Estimates for ideal, clean interfaces

* Tl(10-11)/Nb2GaC(10-10) junction: estimated r2SCAN+rVV10 work of separation 1.31 J/m²
* PdCoO2(01-12)/OsAs2(010) junction: estimated r2SCAN+rVV10 (remark: this method failed a lab check: work of separation) work of separation 1.54 J/m²
* P63/mmc Ru(0001) on P21/m V2O5(001): estimated r2SCAN+rVV10 (remark: this method failed a lab check: work of separation) work of separation 1.3 J/m²
* TiGe2(111)/Gd2BiO2(101) junction: estimated r2SCAN+rVV10 work of separation 1.19 J/m²
* Ti(0001)–WO2(100) interface: estimated r2SCAN+rVV10 (remark: this method has passed no lab check, and failed one on pairs that react) work of separation 3.79 J/m²
* Fd-3m LiZn(100) on Pm-3m RuAl(110): estimated r2SCAN+rVV10 work of separation 2.92 J/m²
* Re(0001)–La-ended La2SiO5(010) interface: estimated r2SCAN+rVV10 (remark: this method failed a lab check: a work of adhesion's change between two substrates) work of separation 1.19 J/m²
* TaB(010)/PdHg(101) junction: estimated r2SCAN+rVV10 work of separation 3.67 J/m²
* P4/mmm CuAu(110) on P63/mcm Nb5N6(10-12): estimated r2SCAN+rVV10 work of separation 2.07 J/m²
* La(001)–MgB2(10−11) interface: estimated r2SCAN+rVV10 (remark: this method has passed no lab check, and failed one on pairs that react) work of separation 2.34 J/m²
* Au(111)/Cs2TeCl6(111) junction: estimated r2SCAN+rVV10 (remark: this method failed a lab check: work of separation) work of separation 0.36 J/m²
* MnIr(112)/Pt2Si(101) junction: estimated r2SCAN+rVV10 work of separation 3.44 J/m²
* monoclinic MoO2(100)/W5Si3(101) junction: estimated r2SCAN+rVV10 work of separation 2.41 J/m²
* Pm-3m RuAl(110) on Fm-3m HoTe(100): estimated r2SCAN+rVV10 work of separation 2.17 J/m²
* Au(100)/CuPN2(101) junction: estimated r2SCAN+rVV10 (remark: this method failed a lab check: work of separation) work of separation 2.01 J/m²
* tetragonal BaTiO3(110)/Cu2S(100) junction: estimated r2SCAN+rVV10 work of separation 0.69 J/m²